Predictions of a model fitted to DFT for materials that may not exist (not first-principles results).

[ML-r²SCAN] Cu4NiGe4As4Rh3 (R3m): formation energy = -0.18 eV/atom
[ML-r²SCAN] Ba5HfGa2MoO13 (C2/m, No. 12): formation energy = -2.90 eV/atom
[ML-r²SCAN] Zr2Co4Si3Ni3 (Fm-3m, No. 225): formation energy = -0.57 eV/atom
[ML-r²SCAN+rVV10] Sr2CdS3 (Pnma, No. 62): formation energy = -1.88 eV/atom
[ML-r²SCAN] ErFe2Co3 (P6/mmm, No. 191): formation energy = -0.14 eV/atom
[ML-LDA] LaGaBi (Cmcm, No. 63): formation energy = -0.72 eV/atom
[ML-r²SCAN] Sr3MgZn2 (C2/m, No. 12): formation energy = -0.13 eV/atom
[ML-r²SCAN] Sr4Al(GeN2)N3 (P2_1/c, No. 14): formation energy = -0.97 eV/atom